Formula; Symmetry; Functional; Static permittivity
KNaAu6S4; R-3m, #166; ML-r²SCAN+rVV10; 9.8
NaTeO2Cl; P21/m; ML-r²SCAN+U; 10.9
NaNbO3; R3c, #161; ML-r2SCAN; 40.1
Ti2Sn3O10; P42/mnm; ML-r²SCAN and r²SCAN+rVV10; 39.8